Ti2Mo3Al5 [R-3m], (10-17) surface by ML-DFT (r2SCAN) -> F adsorption energy (r2SCAN) -1.93 eV
Ba2Pd5Sb4 [Fmmm], (110) surface by an ML model of the study of adsorption in HSE06 (starting from r²SCAN+rVV10's structures) -> HSE06-calculated hydrogen adsorption energy ΔE_H -0.22 eV
Sr2Mg5PtRh2 [C2/m], (001) surface by ML-DFT (r2SCAN) -> H adsorption energy (r2SCAN) -0.63 eV
Bi2O2Se (bismuth oxyselenide) [I4/mmm], (001) surface by ML-DFT (r2SCAN) -> H adsorption energy (r2SCAN) 0.88 eV
MgPt5Sn [P4/mmm], (111) surface by an ML model of the study of adsorption in HSE06+D4 (starting from r²SCAN+rVV10's structures) -> H adsorption energy (HSE06+D4) -0.88 eV
BiCu4Se7 [P4/nmm], (110) surface by ML-RPBE -> RPBE adsorption energy of C 3.87 eV
TiCrSiPd [P-3m1], (0001) surface by ML-DFT (r2SCAN) -> S adsorption energy (r2SCAN) -1.18 eV
Ca2CuN [Cmcm], (010) surface by an ML model of the study of adsorption in HSE06+D4 (starting from r²SCAN's structures) -> Cl adsorption energy (HSE06+D4) -2.46 eV
HgAl4 [P21/m], (001) surface by ML-RPBE -> RPBE adsorption energy of H 0.61 eV
CeZr5Al3SiNi4 [P4/mmm], (110) surface by an ML model of the study of adsorption in HSE06+D4 (starting from r²SCAN's structures) -> S adsorption energy (HSE06+D4) -3.66 eV
Rb2TaNiS4 [Fddd], (111) surface by ML-RPBE -> RPBE adsorption energy of H 0.17 eV
ZnPt8 [I4/mmm], (301) surface by ML-RPBE -> RPBE adsorption energy of S -1.40 eV
Rh5HgAs [P4/mmm], (001) surface by an ML model of the study of adsorption in HSE06 (starting from r²SCAN's structures) -> HSE06-calculated nitrogen adsorption energy ΔE_N 0.23 eV
Ag3GaAl [Cmcm], (010) surface by an ML model of the study of adsorption in HSE06 (starting from r²SCAN's structures) -> HSE06-calculated hydrogen adsorption energy ΔE_H 0.24 eV
ZrNbAl2 [P4/mmm], (111) surface by ML-DFT (r2SCAN) -> H2O adsorption energy (r2SCAN) -0.91 eV
Ru5Ga3 [I4/mcm], (213) surface by ML-DFT (r2SCAN) -> NH3 adsorption energy (r2SCAN) -1.01 eV
Li3(O2)2 [P-6m2], (11-22) surface by an ML model of the study of adsorption in HSE06 (starting from r²SCAN's structures) -> E_ads of CO (HSE06) -0.91 eV
K2Ag3 [Immm], (123) surface by an ML model of the study of adsorption in HSE06 (starting from r²SCAN's structures) -> E_ads of CO (HSE06) -0.35 eV
Ta3Ti2Be2Nb2B8 [P4/mmm], (001) surface by ML-RPBE -> RPBE adsorption energy of H -0.85 eV
Nb3O2(O2)3 [R-3m], (01-15) surface by ML-RPBE -> RPBE adsorption energy of H -1.47 eV
Si3Ge5S2 [P321], (01-12) surface by ML-RPBE -> RPBE adsorption energy of H -0.42 eV
PaCr4C4 [I4/m], (130) surface by ML-DFT (r2SCAN) -> H2O adsorption energy (r2SCAN) -0.89 eV
fcc nickel, (210) surface by ML-DFT (r2SCAN) -> S adsorption energy (r2SCAN) -2.23 eV
Ag2SnTe3 [Imm2], (101) surface by ML-DFT (r2SCAN) -> H adsorption energy (r2SCAN) 0.09 eV